Surrogate-model predictions

## SrCaSn(100) (Pnma) covered by yttrium tetraboride (001) (P4/mbm)
estimated r2SCAN+rVV10 results
remark: this method failed a lab check: work of separation
work of separation: 2.57 J/m²

## P63mc InN(10-10) on C2/c CaGa4O7(20-1)
estimated r2SCAN+rVV10 results
work of separation: 1.6 J/m²

## gadolinium scandate (100) (Pnma) covered by ruthenium diantimonide (110) (Pnnm)
estimated r2SCAN+rVV10 results
work of separation: 0.69 J/m²

## zirconium carbide (100) (Fm-3m) covered by technetium(0001) (P63/mmc)
estimated r2SCAN+rVV10 results
work of separation: 3.36 J/m²

## bismuth selenide (0001) (R-3m) covered by cesium(111) (Im-3m)
estimated r2SCAN+rVV10 results
remark: this method failed a lab check: work of separation
work of separation: 0.72 J/m²

## niobium pentoxide (001) (C2/c) covered by tantalum disilicide (10-10) (P6422)
estimated r2SCAN+rVV10 results
remark: this method failed a lab check: work of separation
work of separation: 1.97 J/m²

## indium(I) iodide (001) (Cmcm) covered by sodium chloride (110) (Fm-3m)
estimated r2SCAN+rVV10 results
work of separation: 0.29 J/m²

## OsAl2(001) (I4/mmm) covered by tungsten disilicide (110) (I4/mmm)
estimated r2SCAN+rVV10 results
remark: this method failed a lab check: work of separation
work of separation: 3.17 J/m²

## Fm-3m Pt(111) on Pnma SrCaSn(001)
estimated r2SCAN+rVV10 results
remark: this method failed a lab check: work of separation
work of separation: 2.87 J/m²

## gallium antimonide (110) (F-43m) covered by platinum digermanide (110) (Pnnm)
estimated r2SCAN+rVV10 results
remark: this method failed a lab check: work of separation
work of separation: 0.85 J/m²

## CuZn(110)/α-silicon nitride-type silicon nitride (0001)
estimated r2SCAN+rVV10 results
remark: this method failed its lab check
work of separation: 1.43 J/m²

## calcium titanate (010) (Pnma) covered by Y3TaO7(010) (C2221)
estimated r2SCAN+rVV10 results
work of separation: 1.27 J/m²

## Bi2In4S9(001) (P21/m) covered by Pd3B(001) (Pnma)
estimated r2SCAN+rVV10 results
remark: this method failed a lab check: work of separation
work of separation: 1.38 J/m²

## HoHg(110) (Pm-3m) covered by LaRu2(110) (Fd-3m)
estimated r2SCAN+rVV10 results
work of separation: 3.1 J/m²

## P6322 Ni3N(10-11) on P-62m TaN(10-10)
estimated r2SCAN+rVV10 results
work of separation: 4.46 J/m²

## gallium phosphide (110) (F-43m) covered by Ca3SiO(001) (Pnma)
estimated r2SCAN+rVV10 results
work of separation: 1.31 J/m²

## NbIr3(110) (Pm-3m) covered by HfRu(110) (Pm-3m)
estimated r2SCAN+rVV10 results
work of separation: 5.22 J/m²

## gold(111) (Fm-3m) covered by diplatinum silicide (101) (I4/mmm)
estimated r2SCAN+rVV10 results
work of separation: 2.33 J/m²

## magnesium silicon arsenide (101) (I-42d) covered by zinc indium telluride (001) (I-4)
estimated r2SCAN+rVV10 results
work of separation: 1.04 J/m²

## platinum(001)/yttrium orthoaluminate (010)
estimated r2SCAN+rVV10 results
remark: this method failed a lab check: a work of adhesion's change between two substrates
work of separation: 2.41 J/m²

## PtCoO2(0001) (R-3m) covered by molybdenum phosphide (0001) (P-6m2)
estimated r2SCAN+rVV10 results
work of separation: 6.58 J/m²

## Gd2BiO2(103) (I4/mmm) covered by copper(110) (Fm-3m)
estimated r2SCAN+rVV10 results
work of separation: 1.53 J/m²

## P-6m2 ZrTe(10-10) on P4/mmm BaNb7O9(001)
estimated r2SCAN+rVV10 results
work of separation: 0.84 J/m²

## RbLuO2(0001) (R-3m) covered by copper disulfide (100) (Pa-3)
estimated r2SCAN+rVV10 results
remark: this method failed a lab check: work of separation
work of separation: 0.54 J/m²